According to ML-r²SCAN+rVV10 with HSE06 band edges, Fdd2 Sr3P4(100) on I-42d CdGeAs2(101) has a hole barrier from Sr3P4 into CdGeAs2 of -0.31 eV. According to ML-r²SCAN+rVV10 with HSE06 band edges, the tetragonal SnO2 (110)/cubic Ge (111) heterojunction has a hole barrier from SnO2 into Ge of -3.05 eV. At the ML-r²SCAN+rVV10 with HSE06 band edges level, the cubic PbS (100)/cubic OsSi (110) heterojunction shows a hole barrier from PbS into OsSi of -0.35 eV. At the ML-r²SCAN+rVV10 with HSE06 band edges level, the tetragonal HfO2 (001)/rhombohedral Ba2NF (10-14) heterojunction shows a hole barrier from HfO2 into Ba2NF of -3.99 eV. According to ML-r²SCAN+rVV10 with HSE06 band edges, R-3m RbLuO2(10-14) on P42/nmc ZrO2(100) has a hole barrier from RbLuO2 into ZrO2 of 0.24 eV. According to ML-r²SCAN+rVV10 with HSE06 band edges, the orthorhombic Ca3SiO (100)/rhombohedral RbYS2 (11-20) heterojunction, coincidence cell 2 has a hole barrier from Ca3SiO into RbYS2 of 3.23 eV. At the ML-r²SCAN+rVV10 with HSE06 band edges level, the rhombohedral Al2O3 (01-12)/orthorhombic Sr3GeO (100) heterojunction shows a hole barrier from Al2O3 into Sr3GeO of -5.58 eV. At the ML-r²SCAN+rVV10 with HSE06 band edges level, the rock-salt CdO (100)/cubic Sc2O3 (100) heterojunction shows a hole barrier from CdO into Sc2O3 of 0.77 eV.